# ML estimates for materials that may not exist

We ran ML-r²SCAN with HSE06's shift on amorphous Ta64Hf18Si18 oxide (remark: a learned potential made the glass; this method failed a lab check) and found that its predicted Tauc bandgap Eg is 4.86 eV.

When non-crystalline Ta2O5-BaO (molar ratio 48.1:51.9) is calculated with ML-r²SCAN with HSE06's shift (remark: a learned potential made the glass; this method failed a lab check), the predicted Tauc bandgap Eg is 5.07 eV.

We ran ML-r²SCAN with HSE06's shift on non-crystalline SiO2-P2O5-B2O3 (molar ratio 75.8:17.4:6.8) (remark: a learned potential made the glass; this method failed a lab check) and found that its predicted Tauc bandgap Eg is 7.79 eV.

We ran ML-r²SCAN with HSE06's shift on amorphous As52Ga11La37 (remark: a learned potential made the glass; this method failed a lab check) and found that its predicted Tauc bandgap Eg is 1.85 eV.

We ran ML-r²SCAN with HSE06's shift on non-crystalline Te38Ge26Sn18Se18 (remark: a learned potential made the glass; this method failed a lab check) and found that its predicted Tauc bandgap Eg is 0.52 eV.

We ran ML-r²SCAN with HSE06's shift on non-crystalline Si0.81La0.19O1.58N0.22 (remark: a learned potential made the glass; this method failed a lab check) and found that its predicted Tauc bandgap Eg is 5.78 eV.

When non-crystalline As66Te34 is calculated with ML-r²SCAN with HSE06's shift (remark: a learned potential made the glass; this method failed a lab check), the predicted Tauc bandgap Eg is 0.69 eV.

We ran ML-r²SCAN with HSE06's shift on amorphous Al64Nb36 oxide (remark: a learned potential made the glass; this method failed a lab check) and found that its predicted Tauc bandgap Eg is 4.39 eV.

We ran ML-r²SCAN with HSE06's shift on non-crystalline TiO1.08N0.61 (remark: a learned potential made the glass; this method failed a lab check) and found that its predicted Tauc bandgap Eg is 3.01 eV.

When amorphous Ge10Sb6Te63In21 is calculated with ML-r²SCAN with HSE06's shift (remark: a learned potential made the glass; this method failed a lab check), the predicted Tauc bandgap Eg is 0.68 eV.

We ran ML-r²SCAN with HSE06's shift on non-crystalline Te52Se29Ge19 (remark: a learned potential made the glass; this method failed a lab check) and found that its predicted Tauc bandgap Eg is 0.88 eV.

When non-crystalline HfO2-TeO2-Al2O3-La2O3 (molar ratio 51.2:32.6:13.4:2.9) is calculated with ML-r²SCAN with HSE06's shift (remark: a learned potential made the glass; this method failed a lab check), the predicted Tauc bandgap Eg is 4.17 eV.

We ran ML-r²SCAN with HSE06's shift on amorphous Hf61Fe39 oxynitride with 39% N (remark: a learned potential made the glass; this method failed a lab check) and found that its predicted Tauc bandgap Eg is 3.18 eV.

We ran ML-r²SCAN with HSE06's shift on amorphous Al49Sn28In23 oxide (remark: a learned potential made the glass; this method failed a lab check) and found that its predicted Tauc bandgap Eg is 3.12 eV.

We ran ML-r²SCAN with HSE06's shift on non-crystalline Sb53Te43Se4 (remark: a learned potential made the glass; this method failed a lab check) and found that its predicted Tauc bandgap Eg is 0.45 eV.

When non-crystalline Ta2O5-Nb2O5-La2O3 (molar ratio 56:27:17) is calculated with ML-r²SCAN with HSE06's shift (remark: a learned potential made the glass; this method failed a lab check), the predicted Tauc bandgap Eg is 4.49 eV.

We ran ML-r²SCAN with HSE06's shift on non-crystalline Nb2O5-SiO2-La2O3 (molar ratio 59.7:31.9:8.4) (remark: a learned potential made the glass; this method failed a lab check) and found that its predicted Tauc bandgap Eg is 4.31 eV.

When amorphous La42Al36Hf14Si8 oxide is calculated with ML-r²SCAN with HSE06's shift (remark: a learned potential made the glass; this method failed a lab check), the predicted Tauc bandgap Eg is 5.80 eV.

When non-crystalline Te52Si48 is calculated with ML-r²SCAN with HSE06's shift (remark: a learned potential made the glass; this method failed a lab check), the predicted Tauc bandgap Eg is 1.16 eV.

When non-crystalline Si0.76Mg0.18Ca0.06O0.7N0.7 is calculated with ML-r²SCAN with HSE06's shift (remark: a learned potential made the glass; this method failed a lab check), the predicted Tauc bandgap Eg is 5.12 eV.

When amorphous La85W15 oxide is calculated with ML-r²SCAN with HSE06's shift (remark: a learned potential made the glass; this method failed a lab check), the predicted Tauc bandgap Eg is 4.39 eV.

We ran ML-r²SCAN with HSE06's shift on non-crystalline SiO2-Al2O3-In2O3-B2O3 (molar ratio 82.4:9.4:4.1:4.1) (remark: a learned potential made the glass; this method failed a lab check) and found that its predicted Tauc bandgap Eg is 5.47 eV.

When amorphous Ta43P26Te31 is calculated with ML-r²SCAN with HSE06's shift (remark: a learned potential made the glass; this method failed a lab check), the predicted Tauc bandgap Eg is 1.86 eV.

We ran ML-r²SCAN with HSE06's shift on non-crystalline Y2O3-Ta2O5 (molar ratio 63:37) (remark: a learned potential made the glass; this method failed a lab check) and found that its predicted Tauc bandgap Eg is 5.06 eV.

When non-crystalline Te68Ga24S8 is calculated with ML-r²SCAN with HSE06's shift (remark: a learned potential made the glass; this method failed a lab check), the predicted Tauc bandgap Eg is 0.68 eV.

We ran ML-r²SCAN with HSE06's shift on non-crystalline S49Ta47Nb4 (remark: a learned potential made the glass; this method failed a lab check) and found that its predicted Tauc bandgap Eg is 2.69 eV.

When amorphous In54K46 oxide is calculated with ML-r²SCAN with HSE06's shift (remark: a learned potential made the glass; this method failed a lab check), the predicted Tauc bandgap Eg is 2.36 eV.

When non-crystalline Te96In4 is calculated with ML-r²SCAN with HSE06's shift (remark: a learned potential made the glass; this method failed a lab check), the predicted Tauc bandgap Eg is 0.49 eV.

We ran ML-r²SCAN with HSE06's shift on amorphous Pb34Te66 (remark: a learned potential made the glass; this method failed a lab check) and found that its predicted Tauc bandgap Eg is 0.78 eV.

We ran ML-r²SCAN with HSE06's shift on amorphous Si47Zr34In19 oxide (remark: a learned potential made the glass; this method failed a lab check) and found that its predicted Tauc bandgap Eg is 5.20 eV.

We ran ML-r²SCAN with HSE06's shift on amorphous Lu77Zr23 oxide (remark: a learned potential made the glass; this method failed a lab check) and found that its predicted Tauc bandgap Eg is 5.22 eV.

We ran ML-r²SCAN with HSE06's shift on amorphous Sb42Si19S39 (remark: a learned potential made the glass; this method failed a lab check) and found that its predicted Tauc bandgap Eg is 0.75 eV.